Approximate values from a learned model (not calculations):

We ran ML-DFT (r2SCAN) on MgLi2SnS4 in P3121 (at T = 300 K) and found that its lattice component of thermal diffusivity is 2.01 mm²/s.
When Ag4GeO4 in P42/n (at 300 K) is calculated with ML-DFT (r2SCAN), the lattice component of thermal diffusivity is 0.47 mm²/s.
We ran ML-r²SCAN+rVV10 on C28H34N4O4 in C2/c (at T = 300 K) and found that its lattice component of thermal diffusivity is 1.00 mm²/s.
When SnMn3F8 in C222 (at T = 300 K) is calculated with ML-r²SCAN+U, the lattice component of thermal diffusivity is 0.56 mm²/s.
When CuMg2InS4 in I-42m (at T = 300 K) is calculated with ML-DFT (r2SCAN), the lattice component of thermal diffusivity is 4.5 mm²/s.
We ran ML-DFT (r2SCAN) on Cs2Bi2O(PO4)2 in P-1 (at T = 300 K) and found that its lattice component of thermal diffusivity is 0.42 mm²/s.
We ran ML-DFT (r2SCAN) on KCuPu2S4 in Cmcm (at 300 K) and found that its lattice component of thermal diffusivity is 1.57 mm²/s.
When Y2MnCo4Se6S2 in P-1 (at 300 K) is calculated with ML-DFT (r2SCAN), the lattice component of thermal diffusivity is 0.73 mm²/s.
We ran ML-DFT (r2SCAN) on Zr2TiN4 in Pbam (at T = 300 K) and found that its lattice component of thermal diffusivity is 1.72 mm²/s.
When PNp3O8 in Amm2 (at 300 K) is calculated with ML-r²SCAN+U, the lattice component of thermal diffusivity is 1.36 mm²/s.
When Ac3O4Cl in Cmcm (at T = 300 K) is calculated with ML-DFT (r2SCAN), the lattice component of thermal diffusivity is 1.95 mm²/s.
When MgHgS2 in Cm (at 300 K) is calculated with ML-DFT (r2SCAN), the lattice component of thermal diffusivity is 1.04 mm²/s.
We ran ML-r²SCAN+rVV10 on Ba5Zr3CdSe3S9 in C2/c (at 300 K) and found that its lattice component of thermal diffusivity is 0.69 mm²/s.
We ran ML-DFT (r2SCAN) on Y2Pt2O7 in Fd-3m (at 300 K) and found that its lattice component of thermal diffusivity is 8.1 mm²/s.
We ran ML-r²SCAN+U on CaCuP2O7 in P-1 (at T = 300 K) and found that its lattice component of thermal diffusivity is 1.03 mm²/s.
We ran ML-DFT (r2SCAN) on Hg2OS in I-42d (at T = 300 K) and found that its lattice component of thermal diffusivity is 0.42 mm²/s.
We ran ML-DFT (r2SCAN) on Sr2HfTiPd2O10 in P-1 (at 300 K) and found that its lattice component of thermal diffusivity is 1.69 mm²/s.
When Rb2Pd3S4 in Fmmm (at T = 300 K) is calculated with ML-r²SCAN+rVV10, the lattice component of thermal diffusivity is 1.40 mm²/s.
We ran ML-DFT (r2SCAN) on Li2BeGeO4 in P3m1 (at T = 300 K) and found that its lattice component of thermal diffusivity is 8.5 mm²/s.
When Rb2Mn3S4 in Ibam (at T = 300 K) is calculated with ML-r²SCAN+rVV10, the lattice component of thermal diffusivity is 1.20 mm²/s.
When NiFe4O8 in C2/m (at T = 300 K) is calculated with ML-r²SCAN+U, the lattice component of thermal diffusivity is 5.0 mm²/s.
When Ba5SrH16C32O12 in C2/m (at T = 300 K) is calculated with ML-DFT (r2SCAN), the lattice component of thermal diffusivity is 1.00 mm²/s.
We ran ML-r²SCAN+U on sillenite Bi12BO20 (at T = 300 K) and found that its lattice component of thermal diffusivity is 0.43 mm²/s.
We ran ML-r²SCAN+rVV10 on CsSbOS2 in P21/m (at T = 300 K) and found that its lattice component of thermal diffusivity is 0.61 mm²/s.